ML-r²SCAN gives Ca3 Ga2 N4 [Pnna] an electron effective mass of 0.29 electron masses.
ML-r²SCAN+rVV10 gives a (100)-oriented Ag3 S4 Ta1 surface [Pmn21] an ionization energy of 6.02 eV.
ML-r²SCAN gives Va_Zn^{×} in O2 Sr1 Zn1 [P3121] (under zinc-rich conditions) a formation energy of 5.50 eV.
ML-r²SCAN predicts that Hf4CuSi4 on β-Ga2O3(001) has an interface energy of -1.35 J/m².
ML-r²SCAN gives a (111)-oriented Bi2 Ga4 O11 Ti1 Zn1 surface [Amm2] an ionization energy of 5.15 eV.
ML-HSE06 gives O4 Sr2 Zr1 [Cc] an estimated band gap of 5.17 eV.
ML-r²SCAN and r²SCAN+rVV10 gives Mg3 P6 Pd3 Si4 Te6 [P-1] a static dielectric constant of 14.2.
ML-r²SCAN gives a (111)-oriented ordered CaHf0.5Zr0.5O3 surface [P42/n] an ionization energy of 6.05 eV.
ML-r²SCAN with HSE06 band edges gives Li_Mg in As4 Ga2 Mg1 Si1 [P-42m] (optimal growth conditions for forming the defect) (remark: further charges may be stable) a formation energy with Fermi level in mid gap of 0.49 eV.
ML-r²SCAN gives BaZr deposited on a-ZrO2, with 7 interfacial O atoms per nm² (remark: a learned potential made the glass; this method failed a lab check) an effective work function of 3.48 eV.
ML-r²SCAN+U+rVV10 gives Br6 Mn1 W1 [C2/c] an electron effective mass of 2.43 electron masses.
ML-r²SCAN+rVV10 gives a (111)-oriented As1 Bi1 Na2 Te4 surface [P2/m] a surface energy of 0.34 J/m².
ML-RPBE gives a (11-20)-oriented Ga1 Mn1 Rh3 Si1 surface [P3m1] an adsorption energy of C by RPBE of 2.66 eV.
ML-r²SCAN with HSE06's shift gives amorphous As23Ge30Se47 (remark: a learned potential made the glass; this method failed a lab check) an estimated Tauc gap of 1.18 eV.
ML-HSE06 gives Hf vacancy in K2Zn2HfSeS4 [C2/c] (remark: further charges may be stable) a transition level above valence band (0/-1) of 0.72 eV.
ML-r²SCAN+rVV10 with HSE06 band edges predicts that the monoclinic Ta2O5 (100)/cubic Ca3SnO (100) interface, lattice match 2 has a valence offset (film less substrate) of -5.10 eV.